Output of a DFT surrogate for possibly hypothetical materials:

CoSc7S7O26 (space group Cm); ML-HSE06 hybrid DFT; predicted VBM–CBM gap: 3.57 eV
Nb3Rh/Si(111); ML-r2SCAN with HSE06 band edges (remark: this method failed a lab check); ΦBn: 0.43 eV
MgRb4Cs2SiS7 (space group P4/nmm); ML-r2SCAN+rVV10; hole mass: 3.3 mₑ
Re2P/Ge(111); ML-r2SCAN meta-GGA; γ_int: 1.37 J/m^2
MgO–TeO2 glass (65 mol% MgO, 35 mol% TeO2); ML-r2SCAN+rVV10 (remark: a learned potential made the glass); ΔEf: -2.18 eV atom⁻¹
tetraboron carbide (space group R-3m), vanadium substituting for carbon, growth conditions giving the lowest defect formation energy; ML-r2SCAN with HSE06 band edges (remark: further charges may be stable); ΔHf (EF = E_VBM + Eg/2): 2.58 eV
a-SiO2/a-HfO2 heterostructure with a ternary oxide interlayer of 75 cation% Be and 25 cation% Sr; ML-r2SCAN meta-GGA (remark: a learned potential made the glass; this method failed a lab check; the HfO2 is largely crystalline); gate threshold voltage shift: -0.315 V
Rb2FrI3 (space group P-3m1); ML-r2SCAN+rVV10; CBM effective mass: 0.34 mₑ